Neural-network predictions (not first-principles results):

When amorphous Ta0.88La0.08Al0.04Ox is calculated with ML-r2SCAN+rVV10 (remark: a learned potential made the glass), the Young's modulus is 89 GPa.
When cubic LaRh2(111) on a tetragonal SrHBr(001) substrate is calculated with ML-r2SCAN+rVV10 with HSE06 band edges (remark: this method failed a lab check), the φ_Bn is 0.87 eV.
When NiCu4Ga (C2/m, No. 12) is calculated with ML-HSE06, the predicted band-gap energy is 0.00 eV.
When an In0.25Al0.125Ga0.625N/Al0.5Ga0.5N heterostructure grown on GaN(0001) is calculated with ML-HSE06 + SOC (remark: this method failed a lab check), the valence band offset E_v(In0.25Al0.125Ga0.625N) − E_v(Al0.5Ga0.5N) is 0.51 eV.
We ran ML-r2SCAN on Nd2Ta2Ga2Co2H3 (C2/m, No. 12) and found that its bulk modulus B is 115 GPa.
When a (10-10) slab of PtAl6Si2 (P-62m, No. 189) is calculated with ML-r2SCAN, the surface energy γ is 0.94 J/m2.
When Ba3OS2 (C2/c) is calculated with ML-r2SCAN+rVV10, the hole mass is 2.08 m0.
We ran ML-HSE06 on C4H10F2N6O4Zn (P21/c, No. 14) and found that its predicted band-gap energy is 6.37 eV.